the interface of β-Ga2O3 with β-AlInxGa1−xO3 (x = 0.25), coherently strained to (−201)-oriented β-Al1.5In0.5O3 was studied in an ML model of a dielectric-dependent hybrid + spin-orbit coupling (remark: this method failed a lab check), where its VBO (β-Ga2O3 − β-AlIn0.25Ga0.75O3) equals 0.04 eV.
the interface of LaScO3 with SrxCa1−xZrO3 (x = 0.5), coherently strained to (001)-oriented KNbO3 was studied in an ML model of a dielectric-dependent hybrid + spin-orbit coupling (remark: this method failed a lab check), where its VBO (LaScO3 − Sr0.5Ca0.5ZrO3) equals 0.57 eV.
Within an ML model of a dielectric-dependent hybrid + spin-orbit coupling, the interface of BaxSr1−xHfO3 (x = 0.5) with KTaO3, coherently strained to (001)-oriented NaTa0.5Nb0.5O3 (remark: this method failed a lab check) is found to have a VBO (Ba0.5Sr0.5HfO3 − KTaO3) of 0.08 eV.
Within an ML model of a dielectric-dependent hybrid + spin-orbit coupling, the interface of YxBi1−xScO3 (x = 0.5) with BaxSr1−xTiO3 (x = 0.5), coherently strained to (001)-oriented YInO3 (remark: this method failed a lab check) is found to have a VBO (Y0.5Bi0.5ScO3 − Ba0.5Sr0.5TiO3) of 0.51 eV.
PbSn0.25Ti0.75O3/BaTiO3 on CaZr0.75Ti0.25O3(001) was studied in an ML model of a dielectric-dependent hybrid + spin-orbit coupling (remark: this method failed a lab check), where its VBO (PbSn0.25Ti0.75O3 − BaTiO3) equals 0.69 eV.
the interface of β-(AlxGa1−x)2O3 (x = 0.25) with β-Al1.25In0.5Ga0.25O3, coherently strained to (010)-oriented β-AlIn0.25Ga0.75O3 was studied in an ML model of a dielectric-dependent hybrid + spin-orbit coupling (remark: this method failed a lab check), where its VBO (β-Al0.5Ga1.5O3 − β-Al1.25In0.5Ga0.25O3) equals 0.21 eV.
Within an ML model of a dielectric-dependent hybrid + spin-orbit coupling, the interface of β-Al0.25In0.5Ga1.25O3 with β-Ga2O3, coherently strained to (−201)-oriented β-Al0.25Ga1.75O3 (remark: this method failed a lab check) is found to have a VBO (β-Al0.25In0.5Ga1.25O3 − β-Ga2O3) of 0.38 eV.
Within an ML model of a dielectric-dependent hybrid + spin-orbit coupling, YLuO3/KTa0.75Nb0.25O3 on SrTiO3(001) (remark: this method failed a lab check) is found to have a VBO (YLuO3 − KTa0.75Nb0.25O3) of 0.52 eV.